Estimates, from a fitted model

For each compound: ML-estimated coefficient of linear thermal expansion [ppm/K]; ML-estimated Hill shear modulus [GPa]; ML-estimated volume per atom [Å³ per atom]; ML-estimated thermal conductivity κ [W/(m K)]; ML-estimated Debye characteristic temperature [kelvin]
Fe₂N₀.₆₃₆Li₀.₀₃₀₆C₀.₁₇₃₄ 16.0 74 10.06 4.8 443
Hf0.9Zr0.1O2 (P21/c) 6.1 105 11.54 5.8 486
Sc₂Pb₂O₇ (scandium lead oxide) 9.5 79 12.38 2.3 426
In₃BiSb₃As 13.5 18.6 29.0 6.3 167
Cs₃V₄W intermetallic 20.8 10.2 33.0 3.6 134
SmRh2B2N 7.5 72 12.27 16 373
ZrCdAsN 8.8 44.2 17.94 4.1 294
Cs₃PbICl₆ 37.6 5.8 36.2 0.26 117
MnRu2O6 (Pbcn) 6.9 91 10.12 8 544
Zr2Cd 10.6 42.1 22.2 21 282
NPt₂ 5.7 67 12.97 35 254
Mo₀.₉₉Ti₀.₀₁ intermetallic 5.3 126 15.51 150 454
Al₂Pt₂O₇ (aluminum platinum oxide) 5.3 124 9.74 20 561
ordered In₀.₅Al₀.₅S (Pna2₁) 15.4 18.5 23.2 1.9 251
Ni₃(LaO₃)₂ 13.5 64 12.06 4.1 418
Al₀.₂Sn₀.₈ intermetallic 19.1 18.4 25.2 33 202